Learned estimates of DFT results for known or invented materials (not simulated directly)

At the ML-r²SCAN level, amorphous W55Si45 (remark: a learned potential made the glass; the modulus is about 15% above a fully relaxed glass's) shows a Young's modulus of 221 GPa.